A fitted model's guesses for real and hypothetical materials (not calculations)

With ML-r2SCAN, we obtain for the Zr-Sn-In compound Zr4Sn2In5 in P312 a Drude plasma energy ħΩ_p of 2.9 eV. With ML-r2SCAN, we obtain for CoMoSi2 (cobalt molybdenum silicide) in P4/mmm a Drude plasma energy ħΩ_p of 5.3 eV. Calculations on the Ta-Mn-Fe compound Ta3Mn2Fe in P4/mmm with ML-r2SCAN yield a Drude plasma energy ħΩ_p of 4.1 eV. Calculations on the Nb-Ga-Mo compound NbGa6Mo4 in P1 with ML-r2SCAN yield a Drude plasma energy ħΩ_p of 2.5 eV.